ML estimates for possibly hypothetical materials (not calculations).

With ML-DFT (r2SCAN), we obtain for tetragonal CoPt₂Be [P4/mmm, no. 123] a formation enthalpy of -0.43 eV/atom.
With ML-r2SCAN on a learned potential's paths, we obtain for oxygen vacancy migration in monoclinic Li₄TlSbO₆ [C2, no. 5] (ion charge: -2, path: the easiest) a barrier height for migration of 0.75 eV.
Calculations on CsK3U2Br16 [C2/m] with ML-r2SCAN+rVV10 yield a m_h* of 4.7 m0.
Calculations on tetragonal Sr₂OTe [P4/nmm, no. 129] with ML-r2SCAN and r2SCAN+rVV10 yield an ε_inf of 4.77.
Calculations on the (01-18) surface of Ag5Br4F [R3m] (from the bulk band edges) with ML-DFT (r2SCAN) yield an ionization potential of 6.14 eV.
Calculations on the β-Ga₂O₃(001)–Ti₂Ga₃ interface with ML-r2SCAN with HSE06 band edges (remark: this method failed a lab check) yield a Schottky barrier to the conduction band of 0.06 eV.
Calculations on trigonal Hf₂Zr₅N₇ [P3m1, no. 156] with ML-DFT (r2SCAN) yield a room-temperature resistivity of 33.5 μΩ cm.
Calculations on the GaAs(110)–Ta₂Si interface with ML-r2SCAN with HSE06 band edges (remark: this method failed a lab check) yield a Schottky barrier to the conduction band of 0.49 eV.